ML estimates for possibly hypothetical materials (not first-principles results):

We ran an ML model of a dielectric-dependent hybrid + SOC on the SrHfO<sub>3</sub>/Ba<sub>0.5</sub>Pb<sub>0.5</sub>TiO<sub>3</sub> interface, pseudomorphic on KTa<sub>0.5</sub>Nb<sub>0.5</sub>O<sub>3</sub>(001) (remark: this method failed a lab check) and found that its hole barrier from SrHfO<sub>3</sub> into Ba<sub>0.5</sub>Pb<sub>0.5</sub>TiO<sub>3</sub> is -1.35 eV.

We ran an ML model of a dielectric-dependent hybrid + SOC on the KTa<sub>0.25</sub>Nb<sub>0.75</sub>O<sub>3</sub>/YInO<sub>3</sub> interface, pseudomorphic on KTaO<sub>3</sub>(001) (remark: this method failed a lab check) and found that its hole barrier from KTa<sub>0.25</sub>Nb<sub>0.75</sub>O<sub>3</sub> into YInO<sub>3</sub> is -0.03 eV.

We ran an ML model of a dielectric-dependent hybrid + SOC on LaGa0.25Sc0.75O3/PbTiO3 on SrTiO3(001) (remark: this method failed a lab check) and found that its hole barrier from LaGa<sub>0.25</sub>Sc<sub>0.75</sub>O<sub>3</sub> into PbTiO<sub>3</sub> is -1.13 eV.

When the SrTiO<sub>3</sub>/SrGeO<sub>3</sub> interface, pseudomorphic on KNbO<sub>3</sub>(001) is calculated with an ML model of a dielectric-dependent hybrid + SOC (remark: this method failed a lab check), the hole barrier from SrTiO<sub>3</sub> into SrGeO<sub>3</sub> is 0.08 eV.

When the LaAl<sub>0.75</sub>Lu<sub>0.25</sub>O<sub>3</sub>/NaTa<sub>0.5</sub>Sb<sub>0.5</sub>O<sub>3</sub> interface, pseudomorphic on KNbO<sub>3</sub>(001) is calculated with an ML model of a dielectric-dependent hybrid + SOC (remark: this method failed a lab check), the hole barrier from LaAl<sub>0.75</sub>Lu<sub>0.25</sub>O<sub>3</sub> into NaTa<sub>0.5</sub>Sb<sub>0.5</sub>O<sub>3</sub> is 0.56 eV.

We ran an ML model of a dielectric-dependent hybrid + SOC on the La<sub>0.5</sub>Y<sub>0.5</sub>Al<sub>0.5</sub>Sc<sub>0.5</sub>O<sub>3</sub>/AgNbO<sub>3</sub> interface, pseudomorphic on KTa<sub>0.75</sub>Nb<sub>0.25</sub>O<sub>3</sub>(001) (remark: this method failed a lab check) and found that its hole barrier from La<sub>0.5</sub>Y<sub>0.5</sub>Al<sub>0.5</sub>Sc<sub>0.5</sub>O<sub>3</sub> into AgNbO<sub>3</sub> is -0.93 eV.

We ran an ML model of a dielectric-dependent hybrid + SOC on the SrZr<sub>0.5</sub>Ti<sub>0.5</sub>O<sub>3</sub>/KNbO<sub>3</sub> interface, pseudomorphic on YInO<sub>3</sub>(001) (remark: this method failed a lab check) and found that its hole barrier from SrZr<sub>0.5</sub>Ti<sub>0.5</sub>O<sub>3</sub> into KNbO<sub>3</sub> is -0.33 eV.

When PbSnO3/KTa0.75Nb0.25O3 on KTaO3(001) is calculated with an ML model of a dielectric-dependent hybrid + SOC (remark: this method failed a lab check), the hole barrier from PbSnO<sub>3</sub> into KTa<sub>0.75</sub>Nb<sub>0.25</sub>O<sub>3</sub> is 0.55 eV.

We ran an ML model of a dielectric-dependent hybrid + SOC on PbTiO3/LaInO3 on Ba0.5Pb0.5TiO3(001) (remark: this method failed a lab check) and found that its hole barrier from PbTiO<sub>3</sub> into LaInO<sub>3</sub> is 0.93 eV.

We ran an ML model of a dielectric-dependent hybrid + SOC on the β-(Al<sub>0.75</sub>Ga<sub>0.25</sub>)<sub>2</sub>O<sub>3</sub>/β-(Al<sub>0.75</sub>In<sub>0.25</sub>)<sub>2</sub>O<sub>3</sub> interface, pseudomorphic on β-Al<sub>0.75</sub>In<sub>0.25</sub>GaO<sub>3</sub>(010) (remark: this method failed a lab check) and found that its hole barrier from β-Al<sub>1.5</sub>Ga<sub>0.5</sub>O<sub>3</sub> into β-Al<sub>1.5</sub>In<sub>0.5</sub>O<sub>3</sub> is 0.11 eV.

When the La<sub>0.5</sub>Y<sub>0.5</sub>Sc<sub>0.75</sub>Lu<sub>0.25</sub>O<sub>3</sub>/PbSnO<sub>3</sub> interface, pseudomorphic on LaScO<sub>3</sub>(001) is calculated with an ML model of a dielectric-dependent hybrid + SOC (remark: this method failed a lab check), the hole barrier from La<sub>0.5</sub>Y<sub>0.5</sub>Sc<sub>0.75</sub>Lu<sub>0.25</sub>O<sub>3</sub> into PbSnO<sub>3</sub> is -0.39 eV.

We ran an ML model of a dielectric-dependent hybrid + SOC on the LaScO<sub>3</sub>/LaYO<sub>3</sub> interface, pseudomorphic on KNbO<sub>3</sub>(001) (remark: this method failed a lab check) and found that its hole barrier from LaScO<sub>3</sub> into LaYO<sub>3</sub> is 0.05 eV.